The numbers that follow are not calculations or measurements: all are machine-learned estimates of what the specified method would give. Some random noise has been added.

System: nickel at an interstitial site complexed with a carbon atom occupying a germanium lattice site in zinc-blende Si$_{0.5}$Ge$_{0.5}$ (F$\bar{4}$3m, cubic, atomically ordered alloy); functional: ML-estimated HSE06; binding energy (positive if they attract) (between neutral defects): 0.1 eV.
ML-estimated HSE06 stepwise interstitial binding energy for the complex formed when palladium at an interstitial site joins a vacancy with two Si on neighbouring lattice sites in α-germanium (remark: all defects neutral): 3.4 eV.
We report the ML-estimated HSE06 interstitial detachment energy (cost of moving the added interstitial far from the cluster, all species neutral) for one iron atom in an interstitial position trapped by the As3V cluster in diamond cubic elemental silicon (Fd-3m) as 2.4 eV.
If you need the binding energy (positive if they attract) (between neutral defects) for Br on Ge's site next to Nb on Ge's site in diamond-cubic Ge (Fd-3m), ML-estimated HSE06 gives 2.0 eV.
With ML-estimated HSE06, the overall cluster binding energy (all species neutral, positive when more stable than the fully separated parts) for a vacancy whose nearest neighbours include one Be and one B in Ge is about 0.8 eV.
For the niobium interstitial trapped by a dopant-vacancy complex of composition Se4V in diamond-cubic Ge (Fd-3m), the attachment energy (one extra neutral interstitial joining a neutral cluster, positive if bound) expected from ML-estimated HSE06 is about 1.8 eV.
Going by ML-estimated HSE06, the interstitial trapping energy for diamond cubic Si containing gold at an interstitial site attached to a vacancy whose nearest neighbours include four Be (remark: all defects neutral) should be 4.1 eV.
The binding energy of the complex for neutral defects (positive if bound) for N at an interstitial site next to Li at an interstitial site in diamond-cubic germanium (Fd-3m, cubic), according to ML-estimated HSE06, is 1.57 eV.
What does ML-estimated HSE06 give for the total cluster binding energy of a vacancy whose nearest neighbours include two Mg and two B in diamond-cubic germanium (remark: all defects neutral)? 1.9 eV.
Density functional theory with ML-estimated HSE06 puts the interstitial detachment energy (cost of moving the added interstitial far from the cluster, all species neutral) for interstitial nickel added to the C3V cluster in diamond cubic Si (Fd-3m) at about 2.2 eV.
When the Bᵢ–Feᵢ pair in zincblende Si₀.₅Ge₀.₅ (alloy with ordered site occupancy) is treated with ML-estimated HSE06, the complex binding energy (neutral pair from neutral constituents, positive = bound) is 2.3 eV.
